Surrogate-model predictions for known or invented materials (not calculations):

HfSi on top of amorphous HfO2
functional: ML-r2SCAN meta-GGA
remark: a learned potential made the glass
unrelaxed work of adhesion: 2.54 J/m^2

TiMo on top of amorphous Al2O3
functional: ML-r2SCAN meta-GGA
remark: a learned potential made the glass
unrelaxed work of adhesion: 3.31 J/m^2

Cu3Ni on top of amorphous SiO2
functional: ML-r2SCAN meta-GGA
remark: a learned potential made the glass
unrelaxed work of adhesion: 0.50 J/m^2

IrMo on top of amorphous HfSiO4, with 2 interfacial O atoms per nm²
functional: ML-r2SCAN meta-GGA
remark: a learned potential made the glass
unrelaxed work of adhesion: 1.63 J/m^2

crystalline La3Mo on amorphous Al2O3
functional: ML-r2SCAN meta-GGA
remark: a learned potential made the glass
unrelaxed work of adhesion: 3.30 J/m^2

IrTc on top of amorphous Al2O3, with 2 interfacial O atoms per nm²
functional: ML-r2SCAN meta-GGA
remark: a learned potential made the glass
unrelaxed work of adhesion: 1.86 J/m^2

crystalline YV on top of amorphous Al2O3, with 2 interfacial O atoms per nm²
functional: ML-r2SCAN meta-GGA
remark: a learned potential made the glass
unrelaxed work of adhesion: 3.65 J/m^2

Ag3Nb on top of amorphous HfSiO4, with 2 interfacial O atoms per nm²
functional: ML-r2SCAN meta-GGA
remark: a learned potential made the glass
unrelaxed work of adhesion: 1.10 J/m^2

crystalline Ta3ZrN4 on top of amorphous HfSiO4
functional: ML-r2SCAN meta-GGA
remark: a learned potential made the glass
unrelaxed work of adhesion: 0.70 J/m^2

Nb3Co on top of amorphous ZrO2
functional: ML-r2SCAN meta-GGA
remark: a learned potential made the glass
unrelaxed work of adhesion: 3.30 J/m^2

ReTc on top of amorphous HfSiO4
functional: ML-r2SCAN meta-GGA
remark: a learned potential made the glass
unrelaxed work of adhesion: 1.58 J/m^2

crystalline W3Al on top of amorphous Al2O3
functional: ML-r2SCAN meta-GGA
remark: a learned potential made the glass
unrelaxed work of adhesion: 2.42 J/m^2

Nb3Re on top of amorphous SiO2
functional: ML-r2SCAN meta-GGA
remark: a learned potential made the glass
unrelaxed work of adhesion: 2.25 J/m^2

MoW on amorphous ZrO2 with 7 O/nm² between them
functional: ML-r2SCAN meta-GGA
remark: a learned potential made the glass
unrelaxed work of adhesion: 2.91 J/m^2

La3Au on top of amorphous HfO2
functional: ML-r2SCAN meta-GGA
remark: a learned potential made the glass
unrelaxed work of adhesion: 3.12 J/m^2

BaSr on top of amorphous SiO2
functional: ML-r2SCAN meta-GGA
remark: a learned potential made the glass
unrelaxed work of adhesion: 3.10 J/m^2

MoMg on top of amorphous Al2O3
functional: ML-r2SCAN meta-GGA
remark: a learned potential made the glass
unrelaxed work of adhesion: 1.66 J/m^2

Ca3Pt on amorphous ZrO2
functional: ML-r2SCAN meta-GGA
remark: a learned potential made the glass
unrelaxed work of adhesion: 2.91 J/m^2

MnNi on amorphous HfO2
functional: ML-r2SCAN meta-GGA
remark: a learned potential made the glass
unrelaxed work of adhesion: 2.05 J/m^2

largely disordered MgCo on top of amorphous HfO2, with 4.5 interfacial O atoms per nm²
functional: ML-r2SCAN meta-GGA
remark: a learned potential made the glass
unrelaxed work of adhesion: 3.71 J/m^2

crystalline Ti3Ir on top of amorphous Al2O3
functional: ML-r2SCAN meta-GGA
remark: a learned potential made the glass
unrelaxed work of adhesion: 4.01 J/m^2

largely disordered Tc3Bi on top of amorphous ZrO2
functional: ML-r2SCAN meta-GGA
remark: a learned potential made the glass
unrelaxed work of adhesion: 0.79 J/m^2

largely disordered Tl3Ti on amorphous HfSiO4
functional: ML-r2SCAN meta-GGA
remark: a learned potential made the glass
unrelaxed work of adhesion: 0.79 J/m^2

crystalline GaN on top of amorphous HfO2
functional: ML-r2SCAN meta-GGA
remark: a learned potential made the glass
unrelaxed work of adhesion: 2.18 J/m^2